orthorhombic intermetallic TiNbZnMg [#47]; ML-r²SCAN; elastic constant C11: 145 GPa
tetragonal intermetallic YPdAlZn [#119]; ML-r²SCAN; elastic constant C11: 128 GPa
Ba6Pt2N3Se [C2/m]; ML-r²SCAN+rVV10; elastic constant C11: 78 GPa
tetragonal S3 Sc4 Te3 Zr2 [#92]; ML-r²SCAN; elastic constant C11: 140 GPa